Machine-learning estimates, not calculations

{"compound": "monoclinic HfO2", "system": "Be_Hf-O_i pair", "method": "estimated HSE06", "equilibrium binding energy at the conduction band's bottom [eV]": -0.3}
{"compound": "ZrSiO4", "system": "C(O) diffusing via V(O) [0], zircon-type", "method": "estimated r2SCAN", "long-range migration barrier [eV]": 2.29}